Estimates, from a fitted model

# ML-estimated mean atomic volume [Å³]; ML-estimated highest zone-centre phonon frequency [cm-1]; ML-estimated coefficient of thermal expansion [×10⁻⁶ K⁻¹]; ML-estimated thermal conductivity λ [W/(m K)]
La5.4Sm3.6Ti7O27, 12.55 800 11.1 1.44
Hf2 Si4 Y1, 17.75 421 9.8 17.0
Mg3Cu, 19.40 291 22.6 90
KH6C2SeBr3, 17.44 2844 34.7 0.96
Bi1 H5 In1 N1 O8 S2, 11.21 2584 16.8 0.99
N2 O1 S1 Sr1, 16.31 1848 21.7 1.85
O12 Os1 Rb2 Si4, 15.03 1179 10.8 2.29
Yb2ZnGe2, 20.8 224 15.3 8.4
KCoH8Ru2C4O18, 10.98 2952 20.9 1.86
Cs1 Ga3 O5, 15.14 843 10.4 3.78
Ba4 F4 Fe1 Ga2 Se6, 23.4 378 15.2 1.30
Al2 F2 O7 Si2 Zn1, 11.40 1065 4.3 4.33
La1 Li1 O12 Sr2 Zr4, 13.35 800 8.8 1.99
Ca1 H1 O5 P1 Zn1 (P2_12_12_1), 10.55 2120 11.3 1.94
As6 Ce5 In2, 26.7 204 12.7 1.53
Au7 Co4 Nb3 (Cmcm), 15.12 239 12.1 17.6
B1 Cl5 F1 H3 O1 Si1 (P2_1/m), 19.20 2423 31.2 1.03
Cl4 Pd1, 24.2 427 26.4 3.26
Mg3VO4, 9.46 550 11.5 11.3
Te13Cd7B4, 28.9 656 10.3 1.23
LiCoC5O2N8H3, 11.39 3152 21.6 2.21
Mn1 N1 Nb1, 11.52 611 8.1 19.9
Ca1 F1 Hg2 K1 O6 Yb2, 14.95 706 10.7 1.82
As1 H2 Rb1 S2, 22.4 1834 31.4 0.99